Q: What does ML-HSE06+SOC give for an InP/Al₀.₂₅Ga₀.₇₅As₀.₈₁₂₅Sb₀.₁₈₇₅ heterostructure, (001) orientation, at the in-plane lattice constant of Al₀.₇₅Ga₀.₂₅Sb (remark: this method failed a lab check)?
A: The Ev(first layer) - Ev(second layer) is -0.53 eV.

Q: What does ML-r²SCAN with HSE06 band edges give for a ScNi₂ contact on β-Ga₂O₃ (100) (remark: this method failed a lab check)?
A: The n-SBH is 0.09 eV.

Q: What does ML-r²SCAN give for MgScO₄B (space group Pnma, no. 62) (remark: without LO-TO splitting)?
A: The highest Γ-point phonon frequency is 1405 1/cm.

Task: estimate the ML-r²SCAN result for WSn₃Pb₄O₁₃ (space group R3m, no. 160).
Answer: optical dielectric constant calculated with r2SCAN 5.48

Task: estimate the ML-HSE06 result for a Li-for-Sr substitution in NbSr₂N₃ (space group C2/c, no. 15) (remark: further charges may be stable).
Answer: charge-state transition level (0/1-) referenced to the VBM 0.39 eV

Q: What does ML-r²SCAN with HSE06's shift give for non-crystalline 66.7Ta₂O₅-21.7WO₃-11.7TiO₂ (mol%) (remark: a learned potential made the glass; this method failed a lab check)?
A: The estimated Eg (Tauc) is 4.31 eV.

Task: estimate the ML-r²SCAN result for TiHf/HfO₂ (remark: a learned potential made the glass).
Answer: work of adhesion Wad for rigid separation 4.12 J m⁻²

Task: estimate the ML-r²SCAN+rVV10 with HSE06 band edges result for monolayer phosphorene supported on Ir (100) (remark: this method failed a lab check).
Answer: n-SBH 0.28 eV

Q: What does ML-r²SCAN+rVV10 give for the cubic Ca (111)/orthorhombic BaB₂Se₆ (001) interface (remark: this method failed a lab check)?
A: The ideal work of separation (W_sep) is 2.51 J m⁻².

Task: estimate the ML-HSE06+D3 result for PbTe₁₅O₃₂ (space group Cm, no. 8).
Answer: E_form -0.97 eV/atom

Q: What does ML-r²SCAN give for a (101̄4) slab of LiSiBO₄ (space group R3, no. 146) (from the bulk band edges)?
A: The VBM depth below vacuum is 8.15 eV.

Task: estimate the ML-LDA result for Ca7Hf (space group Fm-3m).
Answer: estimated band-gap energy 0.00 eV

Q: What does ML-r²SCAN+rVV10 with HSE06 band edges give for cubic SrO (100)/tetragonal AlInP₂ (100) [zincblende (110)]?
A: The Ev(film) - Ev(substrate) is -1.69 eV.

Task: estimate the ML-r²SCAN result for FeGeOS (space group Pca2₁, no. 29) (remark: without LO-TO splitting).
Answer: highest Γ-point phonon frequency 556 1/cm

Task: estimate the ML-HSE06+SOC result for In0.9375Al0.0625As0.875Sb0.125/In0.4375Al0.5625As0.8125Sb0.1875 on InP(001) (remark: this method failed a lab check).
Answer: Ev(first layer) - Ev(second layer) 0.31 eV

Q: What does ML-r²SCAN give for a neutral O vacancy in Au₆BiAgGd₁₂O₂₉ (space group Pbcn, no. 60) (O-rich)?
A: The defect formation enthalpy ΔHf is 2.28 eV.